At the ML model of the study of adsorption in HSE06 (starting from r2SCAN's structures) level, a (110)-oriented Al5Co4Ni surface (P4/mmm, #123) shows an E_ads of CO (HSE06) of -2.2 eV. At the ML-r2SCAN meta-GGA level, glassy La0.59Si0.41O0.853N0.568 (remark: a learned potential made the glass) shows a predicted E_gap (incl. tail states) of 2.9 eV. According to ML-r2SCAN with HSE06's shift, glassy As52Sb18Te30 (remark: a learned potential made the glass; this method failed a lab check) has a predicted Tauc gap energy ET of 0.5 eV. At the ML-HSE06 on a learned potential's paths level, F_i migration in F24Li3Mg2Rb8Rh3 (P-1, #2) (ion charge: 2, path: the easiest) shows a migration barrier of 0.5 eV. At the ML-r2SCAN+U level, CdCoO4Pb (C2/c, #15) shows a bulk modulus B0 of 131 GPa. At the ML-r2SCAN+U level, Ba2HfMnO6 (Fm-3m, #225) (temp. 300 K) shows an isotope-pure lattice thermal conductivity (LTC) of 11 W/(m K). At the ML-r2SCAN+rVV10 level, Pm-3m TlCl(100) on top of Fm-3m MgO(100) (remark: this method failed a lab check) shows a separation work of 0.3 J/m^2. According to ML-r2SCAN meta-GGA, Al14Ga7SrZn2 (R-3, #148) has a ΔEf of 0.0 eV/atom. At the ML-r2SCAN+rVV10 level, glassy Sb43As4Se53 (remark: a learned potential made the glass) shows a per-atom formation energy of -0.1 eV/atom. According to ML-r2SCAN+rVV10, quasi-harmonic to first order, Ba5In4Sb6 (Pmmn, #59) has a r²SCAN orientation-averaged coefficient of linear thermal expansion at 300 K of 13 10⁻⁶/K. At the ML-DFT (PBEsol) level, the (10-10) surface of Zr3Ti2Te3 (P63/mcm) shows a surface energy γ of 0.7 J/m^2. According to an ML model of the study of a defect (r2SCAN, against HSE06's band edges, with one trapped carrier's self-interaction removed), platinum in an interstitial position (Pt_i) in O4SnTi (Cmmm, #65) (remark: further charges may be stable) has a defect formation energy at mid-gap under the most favorable growth conditions of 2.1 eV.